# Surrogate-model predictions for materials that may not exist (not first-principles results)

Ta<sub>3</sub>AlC<sub>2</sub>(0001) grown on BaAg<sub>2</sub>(121), coincidence cell 4 by ML-r2SCAN+rVV10 -> CPD 2.29 eV